At the ML-HSE06 hybrid DFT level, Fe2Nb2O12SrW (#156) shows a predicted E_gap of 3.57 eV.

At the ML-r2SCAN+rVV10 level, amorphous Ge27S52Te21 (remark: a learned potential made the glass) shows a ΔE_form of -0.18 eV per atom.

According to ML-r2SCAN+rVV10 with HSE06 band edges, the NiSi2(110)/ML GaS contact (remark: this method failed a lab check) has a Φ_Bn of 1.08 eV.

According to ML-r2SCAN meta-GGA, Ag18Nb4Sc3Se2Zn9 (#156) has a predicted E_gap of 0.00 eV.

According to ML-r2SCAN meta-GGA, amorphous Si46Zr54 (remark: a learned potential made the glass; the modulus is about 15% above a fully relaxed glass's) has a Young's modulus E of 143 GPa.

At the ML-r2SCAN+rVV10 level, In2PbTe4Y2 (#4) shows a hole effective mass m_p* of 0.298 m₀.

At the ML model of the study of a defect (r2SCAN, against HSE06's band edges) level, substitutional strontium on the scandium site in S3Sc2 (#70) (remark: further charges may be stable) shows a formation energy of the defect with the Fermi level at mid-gap, under growth conditions that favour it of 1.40 eV.

According to ML-r2SCAN meta-GGA, the interface between Pb3Si and a-HfO2 (remark: a learned potential made the glass; this method failed a lab check) has a metal gate effective work function of 4.11 eV.

According to ML-r2SCAN meta-GGA, KO2Tb (#166) has a static ε_r of 13.9.

According to ML-r2SCAN meta-GGA, amorphous Fe68B17Y15 (remark: a learned potential made the glass) has a ΔE_form of 0.05 eV per atom.

At the ML-r2SCAN meta-GGA level, Pd/3C-SiC(001) shows an interface energy E_int of -0.37 J m-2.

At the ML-r2SCAN meta-GGA level, amorphous Zn56Zr38Al6 oxide (remark: a learned potential made the glass) shows an ε_s of 17.7.

According to ML-r2SCAN meta-GGA, AlBLi2O4 (#14) has a shear modulus of elasticity of 37.8 GPa.

According to ML-r2SCAN meta-GGA, amorphous B40Fe55W5 (remark: a learned potential made the glass) has a mass density ρ_m of 7.88 g cm⁻³.

At the ML-r2SCAN+rVV10 with HSE06 band edges level, rhombohedral BaSnF6(01-12) covered by rhombohedral KLuS2(10-14) shows a valence band lineup (KLuS2 measured from BaSnF6) of 5.55 eV.

At the ML-r2SCAN meta-GGA level, an amorphous SiO2/HfO2 gate stack with 75% Rb–25% Nb oxide dipole layer (remark: a learned potential made the glass; this method failed a lab check; the HfO2 is largely crystalline) shows a V_t shift of -1.645 V.

According to ML-r2SCAN+rVV10 with HSE06 band edges, InSe(0001) [P-6m2] covered by hexagonal CaIn2P2(0001) has a valence band lineup (CaIn2P2 measured from InSe) of 0.85 eV.

At the ML-r2SCAN meta-GGA level, BaBiCs (#216) shows an electronic part of the relative permittivity at the r²SCAN level of 6.59.

According to ML-r2SCAN with HSE06 band edges, substitutional nitrogen on the oxygen site in ordered Sn0.5Ge0.5O2 (#109) (under the most favorable growth conditions for the defect) (remark: further charges may be stable) has an energy of defect formation with the Fermi level at the gap centre of 2.68 eV.

At the ML-r2SCAN with HSE06's shift level, amorphous Zr0.82Ta0.18O2.09 (remark: a learned potential made the glass; this method failed a lab check) shows a predicted Tauc optical gap of 4.91 eV.

According to ML-r2SCAN with HSE06's shift, amorphous Hf0.46Sc0.23Ti0.22Ba0.09O1.795 (remark: a learned potential made the glass; this method failed a lab check) has a predicted Tauc optical gap of 4.48 eV.

According to ML-r2SCAN meta-GGA, Cu2Fe2Mg2P4Sr (#107) has a plasma frequency ω_p of 2.12 eV.

At the ML-r2SCAN+rVV10 with HSE06 band edges level, L10 MnPt(001) on top of rhombohedral RbDyS2(0001) (remark: this method failed a lab check; 4f levels left out) shows a Φ_Bn of 2.95 eV.

At the ML-r2SCAN meta-GGA level, bixbyite O3Tm2 (111) (remark: 4f levels left out) shows an ionization energy of 5.77 eV.